Q: What does ML-r2SCAN meta-GGA give for Sc<sub>3</sub>Sn [Pm-3m]?
A: The elastic constant (C11) is 112 GPa.

Task: estimate the ML-r²SCAN+U result for CdNi<sub>2</sub>F<sub>6</sub> [P-3m1].
Answer: density 5.30 g/cm³

Task: estimate the ML-r²SCAN+U+rVV10 shifted to the HSE06 gap result for Cs<sub>2</sub>USBr<sub>5</sub> [I4mm].
Answer: birefringence at long wavelengths 0.057

Q: What does ML-r²SCAN+U give for Cu<sub>2</sub>MnCr<sub>3</sub>O<sub>8</sub> [R-3m]?
A: The magnetisation is 0.748 T.